Throughout this document, values are a machine-learned model's estimates of what the named functional would produce, not calculations or measurements. Some random noise has been added.

Next is Au(111) in contact with TiSi(001) (FeB structure) across an interface containing an amount of Al equivalent to 0.86 ML (remark: this method has passed no lab check, and failed one on pairs that react), where ML-r2SCAN+rVV10 puts the relaxed interfacial work of separation at 2.1 J/m2.
The entry for SiGe, ordered as zinc blende (the real alloy is random) with substitutional As on the Ge site sitting right next to N at a site normally held by Si records the ML-HSE06 binding energy (neutral pair relative to its separate neutral parts, positive if bound) as 1.28 eV.
The ML-HSE06 prediction for the total binding energy (neutral cluster relative to all its separate neutral parts, positive if bound) of the dopant-decorated vacancy Ga2Al2V in Si (Fd-3m) is about 4.91 eV.
Checked the ML-r2SCAN segregation energy (energy change on moving the dopant from inside the semiconductor to its most stable interface site) for a single Mg atom replacing Ge at the interface of ScIr2 on Ge(111) (remark: an idealized interface) and got -1.2 eV.
With exchange and correlation described by ML-HSE06, the pair binding energy (energy of the isolated neutral defects minus that of the neutral pair) for the W-on-Si substitution in the first coordination shell of a single vacancy in silicon is 2.35 eV.
The ML-HSE06 result for the interstitial detachment energy (cost of moving the added interstitial far from the cluster, all species neutral) of Ge containing interstitial vanadium attached to a vacant site bordered by one Al in substitutional positions is 2.4 eV.
With ML-HSE06, the neutral binding energy (referenced to the two isolated neutral defects, positive if pairing is favoured) for Hf at an interstitial site in the first coordination shell of an interstitial C atom in CdTe (F-43m) is 3.5 eV.
For one C atom in an interstitial position at the plane of contact between Zr5Ge3 and Si(110) (remark: an idealized interface), ML-r2SCAN gives the bulk-to-interface segregation energy as about -3.1 eV.
In this work, the defect-pair binding energy (all species neutral, positive for attraction) for Se substituting for Ge paired with substitutional Bi on the Ge site at nearest-neighbour distance in SiGe, ordered as zinc blende (the real alloy is random) at the ML-HSE06 level is 0.1 eV.
Modelling the first-neighbour pair formed by a vacancy left by a missing In atom and Na substituting for In in In2O3 (Ia-3) with ML-HSE06, one finds that the pair binding energy (neutral charge states, negative if unbound) is about 0.0 eV.
